Machine-learned estimates follow: all values approximate what the named method would give, and none is a calculation or measurement. Some random noise has been added.

With exchange and correlation described by ML-HSE06 hybrid DFT, the pairing energy for neutral pair from neutral constituents (energy cost of separating the pair) for Ba on Ge's site next to Ni on Ge's site in diamond-cubic Ge (Fd-3m) is 1.60 eV.
Estimated best-site segregation energy (interface minus semiconductor interior) for Y$_{3}$Si$_{5}$ (AlB2 type with ordered vacancies) on Ge (001) with substitutional B on the Ge site at the interface (remark: an idealized interface) (ML-r2SCAN meta-GGA): -0.67 eV.
In the case of a substitutional Zn atom where VGe$_{2}$ meets Si (110) (remark: an idealized interface), the bulk-to-interface segregation energy from ML-r2SCAN meta-GGA is -1.9 eV.
According to ML-r2SCAN meta-GGA, the impurity-modified work of separation for Li (110) on Nb-ended NbB$_{2}$ (0001) with 4.8e14 F atoms per square centimetre between them (remark: not checked against measurements) equals 1.3 J m-2.
Note on an interface between NbGe$_{2}$ and Si (111) containing an extra Nb atom between lattice sites (remark: an idealized interface): segregation energy (final minus initial energy as the dopant leaves the semiconductor interior for the best interface site) with ML-r2SCAN meta-GGA is -2.5 eV.
In the case of a Ba–Pd defect pair (Ba_Ge–Pd_Ge) in germanium, the binding energy Eb (neutral defects, positive means attraction) from ML-HSE06 hybrid DFT is 1.8 eV.
The predicted interfacial segregation energy (energy at the preferred interface site, taking the semiconductor interior as zero) for an interstitial Cr atom where NbPtSi (relaxed from COD 1522281) meets Si (001) (remark: an idealized interface), using ML-r2SCAN meta-GGA, is about -1.9 eV.
Next is Re on Mg's site next to interstitial Pd in MgO (Fm-3m), where ML-HSE06 hybrid DFT puts the binding energy (positive if they attract) (between neutral defects) at 1.47 eV.
As for Sn (100) on Hf-ended SrHfO$_{3}$ (101) with 6.0e14 O atoms per square centimetre where the two meet (remark: this method failed a lab check: a work of adhesion's change between two substrates), the work of separation after relaxation with ML-r2SCAN+rVV10 comes out at about 1.2 J m-2.
Note that the ML-HSE06 hybrid DFT binding energy of the complex for neutral defects (positive if bound) for the Ni interstitial adjacent to a substitutional F impurity at the O site in rutile (TiO2) is about -0.3 eV.
System: a Ge vacancy next to a F-on-Si substitution in zinc-blende Si0.5Ge0.5 (modeled as an ordered alloy); functional: ML-HSE06 hybrid DFT; binding energy E_b (energy cost of separating the pair) for neutral defects: 2.1 eV.
Applied to a complex of substitutional Fe and a Cr interstitial in diamond-cubic germanium, ML-HSE06 hybrid DFT gives the association energy (neutral pair from neutral constituents, energy released on pairing) as 2.72 eV.
Within the ML-HSE06 hybrid DFT approximation, the pairing energy for neutral defects (> 0 is attractive) for Br on Si's site next to La on Si's site in diamond cubic Si (Fd-3m) takes the value 3.12 eV.
System: the Ni (111)/IrO$_{2}$ (110) junction incorporating 8.8 Ti atoms per square nanometre (remark: not checked against measurements); functional: ML-r2SCAN meta-GGA; relaxed work of separation (cost per unit area of detaching the film, with the impurity on the more favourable face): 2.7 J m-2.
Modelling H on O's site next to Pt on Al's site in theta-Al2O3 (C2/m) with ML-HSE06 hybrid DFT, one finds that the binding energy (positive if they attract) (between neutral defects) is 0.77 eV.
Within the ML-HSE06 hybrid DFT approximation, the Eb (energy cost of separating the pair) for neutral pair from neutral constituents for a vacancy of O next to Bi on O's site in alpha-quartz GeO2 (P3121) takes the value 2.5 eV.
With the ML-HSE06 hybrid DFT functional, the binding energy E_b (neutral pair from neutral constituents, positive if bound) for a pair made of substitutional Co and B at an interstitial site in diamond cubic silicon works out to 2.73 eV.
Note that the ML-r2SCAN meta-GGA interfacial segregation energy for N occupying one Si site at the boundary between Si (001) and a film of amorphous HfSiO$_{4}$ (remark: an idealized interface; a learned potential made the glass) is -1.7 eV.
